Estimated by a model fitted to DFT

An yttrium-for-gallium substitution next to a tin-for-indium substitution in IGZO (InGaZnO<sub>4</sub>) [P2/m] (ordered alloy structure) was studied in ML-HSE06 hybrid DFT, where its binding energy of the complex (energy released on pairing) for neutral pair from neutral constituents equals 0.04 eV. Within ML-HSE06 hybrid DFT, bismuth interstitial migration in α-quartz silica (q = 0) is found to have a migration barrier of 0.58 eV. C on O's site next to interstitial N in θ-Al2O3 [C2/m] was studied in estimated HSE06 hybrid DFT, where its binding energy of the complex (energy released on pairing) for C<sub>O</sub><sup>2-</sup> + N<sub>i</sub><sup>1-</sup> ⇌ (C<sub>O</sub>-N<sub>i</sub>)<sup>3-</sup> equals -0.59 eV. Within surrogate HSE06 hybrid DFT, an iodine-for-oxygen substitution next to an arsenic-for-hafnium substitution in HZO (HfZrO<sub>4</sub>) [Pc] (ordered alloy structure) (remark: shallow levels aren't counted) is found to have a (6+/4+) charge transition level above the VBM of 0.35 eV. As on Si's site next to Pd on C's site in 3C-SiC [F-43m] was studied in ML-estimated HSE06 hybrid DFT, where its binding energy of the complex (energy released on pairing) for neutral pair from neutral constituents equals 1.83 eV. Within ML-estimated HSE06 hybrid DFT, vanadium (V, which isn't a vacancy) on Si's site next to Zn on Si's site in diamond cubic Si [Fd-3m] (remark: shallow levels aren't counted) is found to have a (1+/0) charge transition level above the VBM of 0.01 eV. A carbon-for-indium substitution next to an aluminum-for-indium substitution in bixbyite indium oxide [Ia-3] was studied in surrogate HSE06 hybrid DFT (remark: shallow levels aren't counted), where its (3+/2+) charge transition level above the VBM equals 0.21 eV. Re on Hf's site next to Ta on Hf's site in monoclinic HfO2 [P21/c] was studied in ML-predicted HSE06 hybrid DFT, where its binding energy of the complex (energy released on pairing) for Re<sub>Hf</sub><sup>2+</sup> + Ta<sub>Hf</sub><sup>1+</sup> ⇌ (Re<sub>Hf</sub>-Ta<sub>Hf</sub>)<sup>3+</sup> equals -0.35 eV. Within ML-HSE06 hybrid DFT, C on N's site next to interstitial Cl in wurtzite GaN [P63mc] (remark: shallow levels aren't counted) is found to have a (1+/0) charge transition level above the VBM of 0.52 eV. Within ML-predicted HSE06 hybrid DFT, fluorine in an interstitial position next to a selenium-for-nitrogen substitution in zincblende boron nitride is found to have a binding energy of the complex (energy released on pairing) for Se<sub>N</sub><sup>1+</sup> + F<sub>i</sub><sup>1-</sup> ⇌ (Se<sub>N</sub>-F<sub>i</sub>)<sup>0</sup> of 1.23 eV. A magnesium-for-zirconium substitution next to a beryllium-for-zirconium substitution in monoclinic zirconia was studied in ML-HSE06 hybrid DFT, where its binding energy of the complex (energy released on pairing) for Be<sub>Zr</sub><sup>2-</sup> + Mg<sub>Zr</sub><sup>2-</sup> ⇌ (Be<sub>Zr</sub>-Mg<sub>Zr</sub>)<sup>4-</sup> equals -0.42 eV. Within estimated HSE06 hybrid DFT, a sodium-for-zinc substitution next to a lithium-for-zinc substitution in cubic zinc selenide (remark: shallow levels aren't counted) is found to have a (1-/2-) charge transition level above the VBM of 0.34 eV. Within surrogate HSE06 hybrid DFT, a manganese-for-indium substitution next to a carbon-for-phosphorus substitution in zincblende indium phosphide is found to have a binding energy of the complex (energy released on pairing) for C<sub>P</sub><sup>1-</sup> + Mn<sub>In</sub><sup>1+</sup> ⇌ (C<sub>P</sub>-Mn<sub>In</sub>)<sup>0</sup> of 0.47 eV. Within ML-predicted r2SCAN meta-GGA, W migration by the interstitial mechanism in SnO2 [P42/mnm] (rutile, charge +4) is found to have a migration barrier of 1.73 eV. Within ML-HSE06 hybrid DFT, oxygen in an interstitial position next to a chlorine-for-nitrogen substitution in w-aluminum nitride (remark: shallow levels aren't counted) is found to have a (2+/0) charge transition level above the VBM of 1.79 eV. A phosphorus-for-magnesium substitution next to a copper-for-magnesium substitution in rocksalt magnesium oxide was studied in surrogate HSE06 hybrid DFT (remark: shallow levels aren't counted), where its (4+/3+) charge transition level above the VBM equals 0.01 eV.